We used a machine-learned model to estimate what the named method would give for every value below; these are not calculations or measurements. Some random noise has been added.

With estimated DFT-HSE06, the complex binding energy (neutral defects, positive means attraction) for a Cr interstitial defect next to a Mn interstitial defect in HfO₂ (Pca2₁, No. 29) is about 0.6 eV.
Density functional theory with estimated DFT-r2SCAN puts the interface segregation energy (lowest-energy interface site minus semiconductor bulk site) for the Ti_i defect at the plane of contact between Rh2Si and Si(111) (remark: an idealized interface) at -3.0 eV.
Estimated DFT-r2SCAN | the Ru(0001)-on-B-terminated ScB2(11-21) interface carrying 3.2 H atoms per square nanometre (remark: not checked against measurements) | film-substrate work of separation (including relaxation, with the impurity remaining on the surface where it is more stable) | 3.62 J m-2
For the N$_{\mathrm{i}}$–C$_{\mathrm{i}}$ pair in wurtzite BeO, we find the estimated DFT-HSE06 pairing energy (energy released on pairing) for neutral pair from neutral constituents to be 3.6 eV.
According to estimated DFT-HSE06, the Eb (neutral defects, energy released on pairing) for Mg on In's site next to interstitial Sc in bixbyite In2O3 (Ia-3) equals 4.0 eV.
With estimated DFT-HSE06, the association energy (neutral defects, positive = bound) for a pair made of gold substituting for silicon and lanthanum substituting for germanium (AuSi–LaGe) in zinc-blende SiGe (alloy with ordered site occupancy) is 1.56 eV.
Estimated DFT-HSE06 puts the trap binding energy (last interstitial only, all species neutral, positive if trapped) for the defect in elemental silicon made by adding an interstitial Au atom to a monovacancy with three In substituted in its first shell at 3.4 eV.
Within estimated DFT-HSE06, the pairing energy (positive = bound) for neutral defects for a complex of a substitutional Al impurity and a substitutional In impurity in Si comes to 0.2 eV.
Method: estimated DFT-r2SCAN; property: interface segregation energy; structure: Ga at a site normally held by Si at the interface of SiGe(001) with an overlayer of Re (remark: an idealized interface); value: -0.13 eV.
Note that the estimated DFT-r2SCAN interface segregation energy (lowest-energy interface site minus semiconductor bulk site) for the a-Si0.6Ca0.4O1.16N0.29/SiGe(001) interface with one Sb atom in place of a host Si atom (remark: an idealized interface; a learned potential made the glass) is -0.5 eV.
For the complex formed when interstitial Na joins a vacancy whose nearest neighbours include three Sb in diamond-cubic Ge (No. 227), we find the estimated DFT-HSE06 trap binding energy (last interstitial only, all species neutral, positive if trapped) to be 1.1 eV.
If you need the binding energy E_b (isolated defects minus complex) for neutral defects for Be on the Si site paired with Hf in an interstitial position in 3C-silicon carbide, estimated DFT-HSE06 gives 7.01 eV.
In the case of the S_Si-Co_i complex in elemental silicon (Si), the binding energy Eb for neutral pair from neutral constituents (positive means attraction) from estimated DFT-HSE06 is about 0.80 eV.
